Q: What does ML-HSE06 with spin–orbit coupling give for the interface of InAs with InxAl1−xAs (x = 0.4375) on a (001) InAs substrate (remark: this method failed a lab check)?
A: The ΔEv (first layer relative to the second layer) is 0.11 eV.

Q: What does ML-HSE06 with spin–orbit coupling give for the interface of HgO with In0.25Al0.625Ga0.125N on a (0001) AlN substrate (remark: this method failed a lab check)?
A: The ΔEv (first layer relative to the second layer) is 0.64 eV.